crystal, space group, functional, imaginary dielectric function ε2 (interband only) at 1.5 eV
Ti8CrGa4Bi4Te2, Pmc21, ML-r²SCAN, 23.3
NbVCrTc, F-43m, ML-r²SCAN, 30.3
Mo₂As₃Sr, P4mm, ML-r²SCAN, 14.3
intermetallic TiNiPtAl, Imm2, ML-r²SCAN, 20.6
intermetallic La₈Rh, I4/mmm, ML-r²SCAN, 32.8
CrNi2Ir, P4/mmm, ML-r²SCAN, 40.0
Ni5Si6, Cmmm, ML-r²SCAN, 18.9
YHf₂AlRe₈WC₂, I4mm, ML-r²SCAN, 30.3